Estimates, from a fitted model

# ML-estimated E_g [eV]
Be0.03In0.97Te0.03As0.97 0.54
Br6Hg3TaTe2 2.18
Pt4.5C1.5H9O4P 2.67
S3ScSm 1.98
Cu1.96Ag0.04GeSe3 0.88
Li2RbSb 1.42
Ir2O9Sr3Ti 0.60
FeI6Tl4 2.24
dithallium triselenide (Tl2Se3) 1.08
Ge3Hg2Sc4Te6 0.55
GeS1.95Te0.05 3.13
KNdO6Te2 3.62
CsSmCdS3 3.11
terbium sesquitelluride (Tb2Te3) 0.76
CuInO3Sr 2.48
La0.92Sc0.08OCl 5.58
Eu0.6Al0.4BiW2O9 3.36
RbMg2BBr2O3 6.60
Ag5GaTe4 0.71
Ga4O7Sn 4.02
Rb3Bi0.57Sb1.43Cl9 2.70
BrO2PbSc 3.42
HoH0.75Li0.25SO5 6.88
CaMo2O9S 3.38